These calculated values have been blurred a little, so none is exact

We ran approximate HSE06 on the Ba-on-Hf substitution in the first coordination shell of Mg substituting for Hf in monoclinic HfO2 (P21/c) (remark: the host may rearrange around Ba_Hf–Mg_Hf(-2)) and found that its transition level for -2/-4 relative to the VBM is 2.95 eV.

We ran approximate r2SCAN on H(i), q = +1 in wurtzite AlN and found that its activation energy for migration (within the (0 0 1) plane) is 0.59 eV.

When Ta substituting for Hf paired with the O vacancy in Hf0.5Zr0.5O2 in hafnia's polar orthorhombic form, with Hf and Zr in alternate (001) planes is calculated with approximate HSE06, the binding energy associated with Ta_Hf(-1) + v_O(-1) → Ta_Hf–v_O(-2) is 1.37 eV.

When the C-on-O substitution directly beside Ta at a site normally held by Zr in monoclinic ZrO2 (P21/c) is calculated with approximate HSE06, the binding energy of the pair in charge state -1 is 1.16 eV.

We ran approximate r2SCAN on zirconium migration by the interstitial mechanism in GaN (P63mc) (wurtzite, charge +2) and found that its migration barrier (within the (0 0 1) plane) is 1.96 eV.

We ran approximate HSE06 on a missing Al atom beside a Mg_Al substitution in alpha-Al2O3 (remark: Mg_Al–v_Al(-4) may not be converged; Mg_Al–v_Al can rearrange into a lower defect; v_Al can rearrange into a lower defect) and found that its binding energy (positive if they attract) (Mg_Al(-1) + v_Al(-3) → Mg_Al–v_Al(-4)) is -1.19 eV.

When the Ga vacancy in β-Ga2O3 is calculated with approximate HSE06 (remark: v_Ga(+1) can rearrange into a lower defect; the host may rearrange around v_Ga(+1); v_Ga can rearrange into a lower defect), the ε(+1/-1) − E_V is 2.02 eV.

We ran approximate HSE06 on substitutional N on the O site and a single Zr atom replacing Sc on neighbouring sites in cubic Sc2O3 (Ia-3) and found that its binding energy of the -2 complex is -0.39 eV.

We ran approximate HSE06 on the nearest-neighbour pair of substitutional B on the C site and substitutional P on the Si site in zinc-blende SiC and found that its binding energy of the +1 complex is 0.33 eV.